| crystal | functional | segregation free energy at grain boundaries (ΔF_seg) [eV] |
|---|---|---|
| Y dissolved in Ir at 450 K | ML-DFT-r2SCAN | -1.50 |
| Ru in Al at 600 K | ML-DFT-r2SCAN | -0.48 |
| Br dissolved in Cu at 550 K | ML-DFT-r2SCAN | -1.14 |
| In dissolved in Rh at 750 K | ML-DFT-r2SCAN | -0.52 |
| B in Ir at 900 K | ML-DFT-r2SCAN | -1.59 |
| P dissolved in Mo at 850 K | ML-DFT-r2SCAN | -1.76 |
| O dissolved in Ru at 700 K | ML-DFT-r2SCAN | -1.44 |
| S in Ni at 450 K | ML-DFT-r2SCAN | -1.27 |
| Hf dissolved in Co at 700 K | ML-DFT-r2SCAN | -0.76 |
| C dissolved in Pt at 500 K | ML-DFT-r2SCAN | -0.37 |
| B dissolved in W at 700 K | ML-DFT-r2SCAN | -3.41 |
| Zn dissolved in Mo at 650 K | ML-DFT-r2SCAN | -0.55 |
| Pd dissolved in Ti at 800 K | ML-DFT-r2SCAN | -0.32 |
| Hg in Cu at 450 K | ML-DFT-r2SCAN | -0.54 |
| Zr dissolved in Ag at 900 K | ML-DFT-r2SCAN | -0.12 |
| Si impurity in HCP Co at T = 500 K | ML-DFT-r2SCAN | -0.27 |